These calculated values have been blurred a little, so none is exact

polar orthorhombic HfO₂ in Pca2₁, F–Mg defect pair (F_O–Mg_Hf) by approximate HSE -> E_bind ((F_O-Mg_Hf)³⁻ formed from F_O⁻ + Mg_Hf²⁻, energy cost of separating the pair) 0.74 eV